amorphous Y0.9Zn0.1O1.45 on GaN | ML-r²SCAN with hybrid band edges (remark: a learned potential made the glass; this method failed a lab check) | electron barrier 1.19 eV
a-AlLaO₃/1L-MoS₂ interface | ML-r²SCAN with hybrid band edges (remark: a learned potential made the glass; this method failed a lab check) | electron barrier 3.42 eV
a-Ta₀.₉Ca₀.₁O₂.₀₁N₀.₂₂/4H-SiC interface | ML-r²SCAN with hybrid band edges (remark: a learned potential made the glass; this method failed a lab check) | electron barrier 0.11 eV
a-Ho₀.₆Ti₀.₄O₁.₇/GaN interface | ML-r²SCAN with hybrid band edges (remark: a learned potential made the glass; this method failed a lab check; 4f levels left out) | electron barrier 1.20 eV